Neural-network predictions for possibly hypothetical materials (not calculations)

ML-r2SCAN+rVV10 with HSE06 band edges gives PtSb(10$\bar{1}$1) (P6$_{3}$/mmc) deposited on CaSe(100) (Fm$\bar{3}$m) (remark: this method failed a lab check) an electron barrier of 1.44 eV. ML-r2SCAN+rVV10 with HSE06 band edges predicts that NiAl(110) (Pm$\bar{3}$m) deposited on MgNb$_{2}$O$_{6}$(110) (Pbcn) (remark: this method failed a lab check) has an electron barrier of 1.07 eV.